Machine-learning estimates (not first-principles results):

* SrMg (110) deposited on PtCoO2 (01-12): ML-r2SCAN+rVV10 (remark: this method failed a lab check) ideal work of separation 2.5 J/m^2
* FeNi3 (100) deposited on SrWO4 (001): ML-r2SCAN+rVV10 (remark: this method failed a lab check) ideal work of separation 1.2 J/m^2
* BaNbO3 (110) deposited on ScB2 (10-11): ML-r2SCAN+rVV10 (remark: this method failed a lab check) ideal work of separation 2.1 J/m^2
* Ni2Si (100) deposited on HoN (100): ML-r2SCAN+rVV10 (remark: this method failed a lab check) ideal work of separation 2.6 J/m^2
* Ca2GeO4 (101) deposited on SrHfO3 (001), fit 4: ML-r2SCAN+rVV10 (remark: this method failed a lab check) ideal work of separation 1.5 J/m^2
* R-3 CaMgC2O6(10-14) on I4/mmm Sr4P2O(001): ML-r2SCAN+rVV10 (remark: this method failed a lab check) ideal work of separation 0.7 J/m^2
* Cr (110) deposited on Ba3W2O9 (01-12): ML-r2SCAN+rVV10 (remark: this method failed a lab check) ideal work of separation 1.3 J/m^2
* Na (110) deposited on tetragonal GeO2 (100): ML-r2SCAN+rVV10 (remark: this method failed a lab check) ideal work of separation 1.5 J/m^2
* NdCd (110) deposited on Sr3BiN (100): ML-r2SCAN+rVV10 (remark: this method failed a lab check) ideal work of separation 1.3 J/m^2
* TiSi (110) deposited on PtAs2 (100): ML-r2SCAN+rVV10 (remark: this method failed a lab check) ideal work of separation 2.2 J/m^2
* InAs (110) deposited on hexagonal CdS (10-10): ML-r2SCAN+rVV10 (remark: this method failed a lab check) ideal work of separation 0.6 J/m^2
* I4/mmm Bi2O2Se(103) on Pm-3n Nb3Te(110): ML-r2SCAN+rVV10 (remark: this method failed a lab check) ideal work of separation 3.2 J/m^2